formula & symmetry & system & functional & remark & result \\
\hline
SrGa2As2 & P63/mmc & (10-10) surface & ML-r2SCAN meta-GGA & - & ionization potential 3.25 eV \\
Cl impurity in Ta at T = 450 K & - & - & ML-r2SCAN meta-GGA & - & ΔG$_{seg}$ at grain boundaries -1.93 eV \\
a-Ge$_{46}$Ga$_{16}$Si$_{19}$Te$_{19}$ & - & - & ML-r2SCAN with HSE06's shift & a learned potential made the glass; this method failed a lab check & estimated optical band gap E$_{g}$ from the Tauc plot 0.63 eV \\
triclinic ScIn$_{17}$Mo$_{3}$O$_{36}$ & P1 & - & ML-HSE06 hybrid DFT & - & estimated energy band gap 3.32 eV \\